Estimates for ideal, clean interfaces

{"compound": "Ir(111) on MgF2(101) (rutile structure)", "method": "surrogate r²SCAN+rVV10", "remark": "this method failed a lab check: a work of adhesion's change between two substrates", "ideal work of separation (W_sep) [J/m2]": 0.6}